Machine-learning estimates, not calculations

Q: What does ML-HSE06 give for the nearest-neighbour configuration of the P-on-O substitution and Y at a site normally held by Hf in monoclinic HfO2 [P21/c] (remark: shallow levels aren't counted)?
A: The transition level above valence band (+6/+4) is 1.36 eV.

Q: What does ML-estimated HSE06 give for K on B's site next to Mo on B's site in cubic BN (remark: shallow levels aren't counted)?
A: The transition level above valence band (0/-1) is 3.32 eV.

Task: estimate the ML-estimated HSE06 result for the C_O-N_i pair in monoclinic ZrO2 (remark: shallow levels aren't counted).
Answer: E(-3/-4) − E_VBM 4.34 eV

Q: What does estimated HSE06 give for a complex of a S atom occupying an O site and a Ta_Ga substitution in β-Ga2O3 (remark: shallow levels aren't counted)?
A: The transition level above valence band (+1/0) is 3.67 eV.